YCaSiO3N (space group Pnma)
functional: ML-r2SCAN, quasi-harmonic to first order
average linear CTE at room temperature (r2SCAN): 7.5 ppm/K

Zn4Zr3GeO12 (space group P-1)
functional: ML-DFT (r2SCAN)
αV/3 at room temperature: 6.7 ppm/K

SnGe7S8 (space group R3m)
functional: ML-r2SCAN+rVV10
αV/3 at room temperature: 11.1 ppm/K

ZrC2 (space group P6/mmm)
functional: ML-DFT (r2SCAN)
αV/3 at room temperature: 7.0 ppm/K

grossite (calcium dialuminate)
functional: ML-r2SCAN, quasi-harmonic to first order
average linear CTE at room temperature (r2SCAN): 2.6 ppm/K

PaSc2Tl3S6 (space group C2/m)
functional: ML-r2SCAN, quasi-harmonic to first order
average linear CTE at room temperature (r2SCAN): 16.7 ppm/K

Sc6Y4Si11C2 (space group Cmcm)
functional: ML-r2SCAN, quasi-harmonic to first order
average linear CTE at room temperature (r2SCAN): 9.7 ppm/K

Pb2TeS (space group R-3m)
functional: ML-r2SCAN, quasi-harmonic to first order
average linear CTE at room temperature (r2SCAN): 24.5 ppm/K

C2H12N2O16S3U2 (space group P1)
functional: ML-r2SCAN, quasi-harmonic to first order
average linear CTE at room temperature (r2SCAN): 18.0 ppm/K

Sr3Na2O4 (space group R-3m)
functional: ML-r2SCAN, quasi-harmonic to first order
average linear CTE at room temperature (r2SCAN): 16.3 ppm/K

Ga7Cr2Mn7GeC (space group R3)
functional: ML-DFT (r2SCAN)
αV/3 at room temperature: 16.4 ppm/K

Cu3Co3NbSi2O14 (space group P321)
functional: ML-r2SCAN+U
αV/3 at room temperature: 4.2 ppm/K

U3Zr15Lu2C20 (space group I-42m)
functional: ML-DFT (r2SCAN)
αV/3 at room temperature: 6.0 ppm/K

Hf2GeO5 (space group C2/c)
functional: ML-r2SCAN, quasi-harmonic to first order
average linear CTE at room temperature (r2SCAN): 4.0 ppm/K

Y13Hf20N30 (space group P-31m)
functional: ML-r2SCAN, quasi-harmonic to first order
average linear CTE at room temperature (r2SCAN): 6.7 ppm/K

Re4Pt3 (space group P4/nmm)
functional: ML-r2SCAN, quasi-harmonic to first order
average linear CTE at room temperature (r2SCAN): 6.8 ppm/K